Surrogate-model predictions

crystal	functional	remark	result
Co(0001) on MoO3(100) (molybdite structure)	ML-predicted r2SCAN+rVV10	this method failed a lab check: a work of adhesion's change between two substrates	ideal work of separation (W<sub>sep</sub>) 1.35 J m⁻²
tetragonal ZnP<sub>2</sub>(001) with a wurtzite CuI(11-20) overlayer	ML-predicted r2SCAN+rVV10	-	separation work 0.81 J m⁻²
hexagonal InGaO<sub>3</sub>(10-12) with a cubic Si(111) overlayer	ML-predicted r2SCAN+rVV10	-	separation work 2.42 J m⁻²
P4/nmm Ta2Se(001) on P63/mmc Cr2AlC(0001)	ML-predicted r2SCAN+rVV10	-	separation work 1.89 J m⁻²
hexagonal ZnS(10-10) [4H polytype] with a cubic GeTe(111) overlayer	ML-predicted r2SCAN+rVV10	-	separation work 0.45 J m⁻²
P4132 Ta3Al2C(100) on Pm-3n Mo3Si(110)	ML-predicted r2SCAN+rVV10	-	separation work 5.05 J m⁻²
ZnF<sub>2</sub>(110) with a Pt(111) overlayer	ML-predicted r2SCAN+rVV10	this method failed a lab check: a work of adhesion's change between two substrates	ideal work of separation (W<sub>sep</sub>) 0.64 J m⁻²
hexagonal WN(10-10) with a MoSi2-type TaNi<sub>2</sub>(001) overlayer	ML-predicted r2SCAN+rVV10	-	separation work 3.12 J m⁻²